Calculated results with some random noise added

When a Fe atom occupying a Ga site next to a Li atom at an interstitial site in β-Ga2O3 is calculated with approximate HSE06, the +2/+1 level, VBM-referenced is 0.96 eV. We ran approximate HSE06 on a sodium interstitial in α-quartz SiO2 (remark: the host may rearrange around Na_i(-1)) and found that its +1/-1 ionization level above the VBM is 7.23 eV. When a complex of Mg replacing a Si atom and substitutional Mg on the Si sublattice in 4H-SiC (P63mc) is calculated with approximate HSE06 (remark: Mg_Si–Mg_Si can rearrange into a lower defect), the position of the -1/-2 level above the VBM is 0.99 eV. We ran approximate HSE06 on W on the Hf sublattice in the first coordination shell of La occupying one Hf site in monoclinic HfO2 (remark: some electrons of La_Hf–W_Hf(-4) may be the host's own) and found that its (-2/-4) level measured from the valence band maximum is 5.93 eV. We ran approximate HSE06 on the Mg_Zn-V_Zn complex in wurtzite ZnO and found that its +1/0 charge-state transition energy above the VBM is 0.44 eV. We ran approximate HSE06 on a Cl_O substitution beside Ca at an Al site in α-Al2O3 and found that its transition level above valence band (+2/+1) is 0.27 eV. When C on Si's site next to interstitial H in β-Si3N4 is calculated with approximate HSE06, the transition level above valence band (+1/-1) is 3.18 eV. We ran approximate HSE06 on the Ge_Ga-Li_Ga pair in wurtzite GaN and found that its transition level above valence band (+1/0) is 0.16 eV. When the nearest-neighbour configuration of one B atom in place of a host Si atom and B at a site normally held by Si in diamond cubic Si (Fd-3m) is calculated with approximate HSE06, the ε(0/-2) − E_V is 0.31 eV. We ran approximate HSE06 on a vacancy on the indium site beside aluminum at a zinc site in crystalline InGaZnO4, with Ga and Zn ordered in rows (remark: Al_Zn–v_In can rearrange into a lower defect) and found that its thermodynamic charge transition level (-1/-2) from the valence band is 1.41 eV. We ran approximate HSE06 on the C_O-La_Zr pair in monoclinic ZrO2 and found that its location of ε(0/-1) above the valence band edge is 3.11 eV. We ran approximate HSE06 on the Si_Al substitutional defect adjacent to a single Li atom replacing Al in wurtzite AlN and found that its energy of the 0/-1 transition above the valence band top is 1.17 eV. When a V_N vacancy paired with interstitial hydrogen in cubic BN is calculated with approximate HSE06 (remark: v_N–H_i can rearrange into a lower defect), the energy of the +1/0 transition above the valence band top is 3.96 eV. When Te substituting for As paired with the Ga vacancy in zinc-blende GaAs is calculated with approximate HSE06, the transition level above valence band (-1/-2) is 0.56 eV. When a complex of F on the O site and La at a Hf site in Hf0.5Zr0.5O2 in hafnia's polar orthorhombic form, with Hf and Zr in alternate (001) planes is calculated with approximate HSE06, the ε(-1/-2) − E_V is 5.29 eV. When Li on Zn's site next to Li on Zn's site in zinc-blende ZnSe (F-43m) is calculated with approximate HSE06, the ε(0/-2) above the valence band maximum is 0.05 eV. When the Ga_Mg-Ga_Mg pair in rock-salt MgO is calculated with approximate HSE06, the 0/-2 thermodynamic level (from VBM) is 5.35 eV. We ran approximate HSE06 on a complex of a phosphorus atom occupying a sulfur site and the molybdenum vacancy in 2H-MoS2 (remark: P_S–v_Mo(0) can rearrange into a lower defect; P_S–v_Mo(-1) can rearrange into a lower defect; P_S–v_Mo can rearrange into a lower defect) and found that its transition level above valence band (0/-1) is 0.19 eV. When a vacancy on the Si site in zircon (ZrSiO4) is calculated with approximate HSE06 (remark: v_Si(0) can rearrange into a lower defect; the host may rearrange around v_Si(0); the host may rearrange around v_Si(-1); v_Si can rearrange into a lower defect), the transition level above valence band (0/-1) is 3.08 eV. We ran approximate HSE06 on substitutional Sb on the Sn sublattice next to the Sn vacancy in rutile SnO2 (remark: Sb_Sn–v_Sn(+1) can rearrange into a lower defect; the host may rearrange around Sb_Sn–v_Sn(+1); the host may rearrange around Sb_Sn–v_Sn(0); Sb_Sn–v_Sn can rearrange into a lower defect) and found that its transition level above valence band (+1/0) is 1.13 eV. When Mo in place of one In atom next to a H interstitial in bixbyite In2O3 is calculated with approximate HSE06, the E(+3/+2) − E_VBM is 1.74 eV. When a complex of Be substituting for Ga and a missing Ga atom in zinc-blende GaSb (F-43m) is calculated with approximate HSE06, the ε(-2/-3) − E_V is 0.43 eV. We ran approximate HSE06 on C on N's site next to O on N's site in orthorhombic Si2N2O (remark: C_N–O_N(0) has rearranged away from the named sites) and found that its transition level above valence band (+1/0) is 1.77 eV.